Estimates, from a fitted model

Columns: ML-estimated room-temperature thermal conductivity [W/(m K)]; ML-estimated Young's modulus [gigapascals]; ML-estimated highest zone-center phonon frequency [cm⁻¹]; ML-estimated hardness [gigapascals]; ML-estimated Debye temperature θ_D [K]
Mg$_{2}$Si$_{0.3}$C$_{0.7}$ | 6.1 161 431 7.7 698
Zr$_{3}$TiSb$_{5}$ (zirconium titanium antimonide) | 7.0 140 255 4.57 295
GaAg$_{3}$S$_{3}$ (gallium silver sulfide) [R3m, no. 160] | 0.322 32.0 369 1.27 173
K4Sr3H6W4O20 | 1.26 53 2008 2.89 275
TlTe$_{2}$Al | 0.61 36.2 342 1.06 153
Nb$_{4}$GeTe$_{4}$ | 1.21 83 274 3.95 228
Co2 Dy1 P2 | 23.9 243 430 6.9 439
tellurium(IV) bromide | 0.54 14.6 226 0.59 113